Machine-learning estimates, not calculations

- ZrO2 (P21/c), migration of interstitial aluminum, monoclinic, charge +3: ML-r2SCAN migration energy 2.25 eV
- monoclinic HfO2, Cu on Hf's site next to interstitial Na: ML-HSE06 binding energy for Cu_Hf(-2) + Na_i(+1) → Cu_Hf–Na_i(-1) 1.52 eV
- hexagonal GaN, nearest-neighbour configuration of interstitial Be and the V_Ga defect: ML-estimated HSE06 pair binding energy at total charge +1 3.5 eV
- alpha-Al2O3 (R-3c), Fe_Al-Te_O pair: surrogate HSE06 energy lowering upon pairing, Fe_Al(-2) + Te_O(0) → Fe_Al–Te_O(-2) 0.96 eV